Surrogate-model predictions

P63/mmc GaS(0001) on Cmce Ba2PdF6(100) / surrogate r²SCAN+rVV10 / work of separation: 0.2 J m⁻²
ZrPtGe(001)/NiSb(0001) junction / surrogate r²SCAN+rVV10 / work of separation: 4.1 J m⁻²
CoSn₂(100)/Ta₂AlC(0001) junction / surrogate r²SCAN+rVV10 / work of separation: 3 J m⁻²
NdS(100)/NbRu(110) junction / surrogate r²SCAN+rVV10 / work of separation: 2.2 J m⁻²
P63/mmc Ti3Al(0001) on Pnma K2SO4(100) / surrogate r²SCAN+rVV10 (remark: this method failed a lab check: work of separation) / work of separation: 0.6 J m⁻²
Y₄C₅(100)/CoPt(101) junction / surrogate r²SCAN+rVV10 / work of separation: 2.2 J m⁻²
PdCu₃(100)/ZrB₁₂(100) junction / surrogate r²SCAN+rVV10 / work of separation: 3.8 J m⁻²
Al(111) on Ti-ended CaTiO3(010) (orthorhombic perovskite structure) / surrogate r²SCAN+rVV10 (remark: this method failed a lab check: a work of adhesion's change between two substrates) / work of separation: 1.5 J m⁻²